Machine-learning estimates

Calculations on the (010) face of Zn2CaSb2 [Pnma] with ML-r²SCAN+rVV10 yield an ionization potential (IP) of 4.05 eV.

With ML-r2SCAN, we obtain for a Vac_Hf^{0} center in CuHfPd2 [Fm-3m] (Hf-rich) a formation energy E_f of 2.52 eV.

With ML-r2SCAN, we obtain for crystalline W3Zr on an a-HfO2 substrate, with 7 O/nm² at the interface (remark: a learned potential made the glass) a W_sep (unrelaxed) of 3.27 J/m².

With ML-r2SCAN, we obtain for MgSi2B12 [Cmc21] a formation energy of -0.08 eV atom⁻¹.